Estimated by a model fitted to DFT

{"compound": "4H-SiC", "space_group": "P63mc", "system": "complex of the Mo_C substitutional defect and As at a site normally held by Si at nearest-neighbour separation", "method": "ML-HSE06", "binding energy with pair and constituents neutral [eV]": 1.29}
{"compound": "monoclinic HfO2", "space_group": "P21/c", "system": "nearest-neighbor pair of an extra, interstitial Ni atom and S substituting for O", "method": "ML-estimated HSE06", "charge-conserving binding energy for S_O(+2) + Ni_i(+2) → S_O–Ni_i(+4) [eV]": -0.3}